Estimates, from a fitted model

Table. ML-estimated static dielectric constant.
CoN0.09Sb2.91 | 31.7
K2Mn(CO3)2 | 7.0
LiNdGeS4 | 12.9
vanadium dioxyfluoride | 23.3
Ti0.2475Si0.0025Zr0.25Hf0.25Sn0.25O2 | 26.6
gallium scandium oxide (Ga0.5Sc1.5O3) | 13.8
indigane | 11.2
potassium terbium lead chloride (K5TbPbCl12) | 9.1
calcium strontium tantalum oxide (Ca4SrTa4O15) | 36.8
magnesium tantalum sulfide (MgTa2S6) | 34.8
barium lanthanum tantalum oxide (Ba2LaTaO6) | 39.7
Sb2ZnS0.6O5.4 [Pbcn] | 12.5
Ba3Co(SeO3)4 | 9.6
SrHf0.6Ti0.4O3 | 55
calcium zinc tin oxide (Ca2ZnSn2O7) | 15.9
W6Br2O11 | 11.9
H12Ni6Ge6O24 | 7.9
ytterbium iron selenide (Yb2FeSe4) | 14.1
NaP2O5 | 5.5
Bi(GdO2)3 | 19.1
gadolinium niobium nickel oxide (GdNbNi2O6) | 18.7
GdCoO3 | 18.2
CsTaO3 | 127
Ba2MgV2O8 | 11.5
RbTaH2O4 | 10.9
Cs2B10H6O19 | 4.73
Ce2Hf2O5S2 [I4/mmm] | 21.1
potassium cadmium bromide (K2CdBr4) [Pna21] | 6.7
erbium vanadium oxide (ErVO2) | 12.3
terbium titanium oxide (Tb12TiO20) | 16.3
scandium titanium tantalum oxide (ScTiTaO6) | 39.5
strontium iron holmium oxide (Sr2FeHoO5) | 17.7